ML estimates (not simulated directly)

Within ML-r²SCAN, a (11-20) slab of FeIr5V4 (R-3m, #166) is found to have a work function of 4.65 eV.

A (10-13) slab of BaEuGe4 (P-3m1, #164) was studied in ML-r²SCAN, where its work function equals 3.37 eV.

Within ML-r²SCAN, a (111) slab of Cr2GeSe4 (Fd-3m, #227) is found to have a work function of 4.56 eV.

Within ML-r²SCAN, a (110) slab of Au2RhZr (Fm-3m, #225) is found to have a work function of 4.54 eV.

Within ML-r²SCAN+rVV10, a (01-12) slab of Lu9O6Se6Te5Y8 (R3, #146) is found to have a work function of 3.03 eV.

A (01-3) slab of Pt4Rh7 (P-1, #2) was studied in ML-r²SCAN, where its work function equals 5.34 eV.

Within ML-r²SCAN, a (110) slab of C27Ge26V (F-43m, #216) is found to have a work function of 5.10 eV.

Within ML-r²SCAN, a (110) slab of GeOY (P2_1/c, #14) is found to have a work function of 3.35 eV.

Within ML-GGA-PBEsol, a (001) slab of N8Ti7 (Fmm2, #42) is found to have a work function of 3.62 eV.

A (0001) slab of Ta6InMo4H2C6S3 (P-3m1, #164) was studied in ML-r²SCAN, where its work function equals 4.51 eV.

Within ML-r²SCAN, a (01-1) slab of Ag5Gd4Li (P-1, #2) is found to have a work function of 3.24 eV.

Within ML-r²SCAN, the (101) surface of Y5Si4 (Pnma) is found to have a work function of 3.39 eV.

A (0001) slab of Cr3Pd7Ta2 (P-3m1, #164) was studied in ML-r²SCAN, where its work function equals 4.33 eV.

Within ML-GGA-PBEsol, a (311) slab of Cu2NiS4Si (Fmm2, #42) is found to have a work function of 5.55 eV.

Within ML-r²SCAN, a (10-10) slab of Ni3Y2Zn (P6_3/mmc, #194) is found to have a work function of 3.09 eV.

The (113) surface of Cu6TiNbTe8 (P-4m2) was studied in ML-r²SCAN+rVV10, where its work function equals 4.90 eV.

Within ML-r²SCAN, the (130) surface of TbZn6GaCu4Au6 (Immm) is found to have a work function of 4.33 eV.

Within ML-r²SCAN, a (11-2) slab of Ba2SnZn2 (C2/c, #15) is found to have a work function of 2.74 eV.

The (111) surface of Ga12Si (Im-3) was studied in ML-r²SCAN, where its work function equals 4.19 eV.

A (01-12) slab of Be3Ti (R-3m, #166) was studied in ML-r²SCAN, where its work function equals 4.21 eV.

Within ML-r²SCAN+D4, a (010) slab of Bi2La7N2Sb (Pm, #6) is found to have a work function of 2.81 eV.

A (114) slab of Nb3Pd3Pt6ScSi2 (I-4m2, #119) was studied in ML-r²SCAN, where its work function equals 4.62 eV.

The (217) surface of Ti5CuZn4 (P4/mmm) was studied in ML-r²SCAN, where its work function equals 4.07 eV.

A (210) slab of CaMn3Si (P2_13, #198) was studied in ML-r²SCAN, where its work function equals 3.43 eV.